Machine-learned estimates follow: all values approximate what the named method would give, and none is a calculation or measurement. Some random noise has been added.

Note on the In_Ge substitutional defect at the plane of contact between Ni3Si and Ge(110) (remark: an idealized interface): segregation energy (best interface site versus semiconductor bulk, negative values favour pile-up) with surrogate r2SCAN is -1.0 eV.
Property: segregation energy (best interface site versus semiconductor bulk, negative values favour pile-up); system: N on a host lattice site at the interface of Ge(001) with an overlayer of amorphous PrYO3 (remark: an idealized interface; a learned potential made the glass); surrogate r2SCAN value: about -1.81 eV.
For one S atom in an interstitial position at the interface between ZrSi2 and Ge(001) (remark: an idealized interface), the bulk-to-interface transfer energy (dopant energy at the best interface site minus that in the semiconductor) expected from surrogate r2SCAN is -3.9 eV.
The surrogate r2SCAN result for the bulk-to-interface segregation energy of the Mo3Ga (relaxed from COD 4003990)/Si(001) heterointerface hosting an interstitial Ni atom (remark: an idealized interface) is about -1.72 eV.
